Provenance: each value below was estimated by a machine-learned model emulating the named method, and none was calculated or measured. Some random noise has been added.

Density functional theory with surrogate r²SCAN puts the interface segregation energy (referenced to the dopant inside the semiconductor, negative if the best interface site attracts it) for an interstitial Pt atom in the interfacial region of YPt3/Ge(110) (remark: an idealized interface) at -1.67 eV.
For the bulk-to-interface segregation energy of Bi at a site normally held by Si at the Zr2Cu (relaxed from COD 1524981)/Si(111) interface (remark: an idealized interface), surrogate r²SCAN yields -1.26 eV.
The surrogate r²SCAN value of the bulk-to-interface segregation energy for B at a site normally held by Si at the interface of Si(100) with an overlayer of RuZn3 (remark: an idealized interface) is -1.1 eV.
The short answer is that the surrogate r²SCAN segregation energy (final minus initial energy as the dopant leaves the semiconductor interior for the best interface site) for the Li_i defect at an interface site in the Gd3Si5/Ge(110) stack (remark: an idealized interface) is about -0.87 eV.
Checked the surrogate r²SCAN segregation energy per atom (most stable interface position minus a position inside the semiconductor) for As on the Si sublattice at the boundary between Si(100) and a film of Cr (bcc) (remark: an idealized interface) and got -0.7 eV.
If you need the solute segregation energy (energy with the dopant at its preferred interface site less that with it in the semiconductor) for substitutional S at an interface site in the NiSi2/Si(110) stack (remark: an idealized interface), surrogate r²SCAN gives about -1.2 eV.
Turning to an interface between NiGe (MnP type) and Si(100) containing B at a site normally held by Si (remark: an idealized interface), the surrogate r²SCAN segregation energy per dopant atom amounts to -0.6 eV.
Note on substitutional P at the interface between amorphous Mg0.8Al0.2O1.1 and Si(100) (remark: an idealized interface; a learned potential made the glass): segregation energy (minimum dopant energy over interface sites minus its energy within the semiconductor) with surrogate r²SCAN is -0.5 eV.
Estimated segregation energy per dopant atom for a substitutional Ga atom at the junction of Au and Si(111) (remark: an idealized interface) (surrogate r²SCAN): -1.48 eV.
When the Ta interstitial at an interface site in the V3Pt/Ge(111) stack (remark: an idealized interface) is treated with surrogate r²SCAN, the best-site segregation energy (interface minus semiconductor interior) is about -2.99 eV.
The table lists the surrogate r²SCAN interface segregation energy for B occupying one Ge site where NiGe meets Ge(100) (remark: an idealized interface) as -0.5 eV.
What does surrogate r²SCAN give for the dopant segregation energy (best interface site relative to the semiconductor interior, negative if the interface is preferred) of interstitial Cr placed at the YCu2-on-Si(111) interface (remark: an idealized interface)? -1.69 eV.
